Predictions of a model fitted to DFT for possibly hypothetical materials (not first-principles results)

ML-r²SCAN+rVV10 run on amorphous 75B₂O₃·25Al₂O₃ (remark: a learned potential made the glass) finished: mass density (ρ) = 2.1 g/cc
ML-r²SCAN+rVV10 run on amorphous Si45Ca37Al18 oxide (remark: a learned potential made the glass) finished: mass density (ρ) = 2.8 g/cc
ML-r²SCAN+rVV10 run on amorphous 43.1HfO₂·17.6La₂O₃·13.1Nb₂O₅·26.1SrO (remark: a learned potential made the glass) finished: mass density (ρ) = 6.5 g/cc
ML-r²SCAN+rVV10 run on amorphous 58.1ZrO₂·11.7Bi₂O₃·17.9PbO·12.3TiO₂ (remark: a learned potential made the glass) finished: mass density (ρ) = 6.5 g/cc
ML-r²SCAN+rVV10 run on amorphous Sb10W37Se53 (remark: a learned potential made the glass) finished: mass density (ρ) = 8.6 g/cc
ML-r²SCAN+rVV10 run on amorphous Al51B25Si24 oxynitride with 41% N (remark: a learned potential made the glass) finished: mass density (ρ) = 2.8 g/cc
ML-r²SCAN+rVV10 run on amorphous 42.1B₂O₃·41.3SiO₂·16.7Al₂O₃ (remark: a learned potential made the glass) finished: mass density (ρ) = 2.1 g/cc
ML-r²SCAN+rVV10 run on amorphous Si44Li20Ni19Mg17 oxide (remark: a learned potential made the glass) finished: mass density (ρ) = 2.9 g/cc
ML-r²SCAN+rVV10 run on amorphous 52ZrO₂·48TeO₂ (remark: a learned potential made the glass) finished: mass density (ρ) = 5.3 g/cc
ML-r²SCAN+rVV10 run on amorphous 65.6HfO₂·22.2SiO₂·5.8Ta₂O₅·6.3ZrO₂ (remark: a learned potential made the glass) finished: mass density (ρ) = 7.5 g/cc
ML-r²SCAN+rVV10 run on amorphous Zr₅₄Sb₅Se₄₁ (remark: a learned potential made the glass) finished: mass density (ρ) = 6.2 g/cc
ML-r2SCAN meta-GGA run on amorphous Fe₅₀Cu₉B₄₁ (remark: a learned potential made the glass) finished: mass density (ρ) = 7.0 g/cc
ML-r²SCAN+rVV10 run on amorphous Cu oxynitride with 60% N (remark: a learned potential made the glass) finished: mass density (ρ) = 5.5 g/cc
ML-r2SCAN meta-GGA run on amorphous W₈₁Si₁₉ (remark: a learned potential made the glass) finished: mass density (ρ) = 16.4 g/cc
ML-r²SCAN+rVV10 run on amorphous Al₃₄Te₅S₆₁ (remark: a learned potential made the glass) finished: mass density (ρ) = 2.8 g/cc
ML-r²SCAN+rVV10 run on amorphous Si46Al42Co12 oxide (remark: a learned potential made the glass) finished: mass density (ρ) = 2.8 g/cc
ML-r²SCAN+rVV10 run on amorphous Ga₁₄Ge₁₃Se₇₃ (remark: a learned potential made the glass) finished: mass density (ρ) = 4.4 g/cc
ML-r²SCAN+rVV10 run on amorphous Fe52Sr48 oxide (remark: a learned potential made the glass) finished: mass density (ρ) = 4.7 g/cc
ML-r²SCAN+rVV10 run on amorphous Hf66In13Si12As9 oxide (remark: a learned potential made the glass) finished: mass density (ρ) = 7.8 g/cc
ML-r2SCAN meta-GGA run on amorphous Zr₄₉Co₄₁Pd₁₀ (remark: a learned potential made the glass) finished: mass density (ρ) = 7.9 g/cc
ML-r²SCAN+rVV10 run on amorphous 74.4HfO₂·11.1Ga₂O₃·14.4SiO₂ (remark: a learned potential made the glass) finished: mass density (ρ) = 7.8 g/cc
ML-r²SCAN+rVV10 run on amorphous 44.9In₂O₃·12.6Ga₂O₃·25.2SnO₂·17.3ZnO (remark: a learned potential made the glass) finished: mass density (ρ) = 6.5 g/cc
ML-r²SCAN+rVV10 run on amorphous Zr38Ti25Hf24Al13 oxide (remark: a learned potential made the glass) finished: mass density (ρ) = 5.9 g/cc
ML-r²SCAN+rVV10 run on amorphous 42HfO₂·33TiO₂·25ZrO₂ (remark: a learned potential made the glass) finished: mass density (ρ) = 6.7 g/cc
ML-r²SCAN+rVV10 run on amorphous Ni45Ti24Zr22Al9 oxide (remark: a learned potential made the glass) finished: mass density (ρ) = 4.9 g/cc
ML-r²SCAN+rVV10 run on amorphous 47.1Ta₂O₅·36.8TiO₂·16.2WO₃ (remark: a learned potential made the glass) finished: mass density (ρ) = 6.6 g/cc
ML-r²SCAN+rVV10 run on amorphous 50.3ZnO·27.7SiO₂·19.5WO₃·2.6In₂O₃ (remark: a learned potential made the glass) finished: mass density (ρ) = 5.0 g/cc
ML-r²SCAN+rVV10 run on amorphous Al₀.₅₅Si₀.₄₅O₀.₈₆₃N₀.₅₇₅ (remark: a learned potential made the glass) finished: mass density (ρ) = 3.0 g/cc
ML-r2SCAN meta-GGA run on amorphous Co₅₂Ti₂₇B₂₁ (remark: a learned potential made the glass) finished: mass density (ρ) = 7.0 g/cc
ML-r²SCAN+rVV10 run on amorphous 34.5Bi₂O₃·31Ta₂O₅·27.6SiO₂·6.9Nb₂O₅ (remark: a learned potential made the glass) finished: mass density (ρ) = 7.1 g/cc
ML-r²SCAN+rVV10 run on amorphous Ag₂₁Te₇₄Se₅ (remark: a learned potential made the glass) finished: mass density (ρ) = 6.5 g/cc
ML-r²SCAN+rVV10 run on a-Si0.91B0.09O0.88N0.72 (remark: a learned potential made the glass) finished: mass density (ρ) = 2.6 g/cc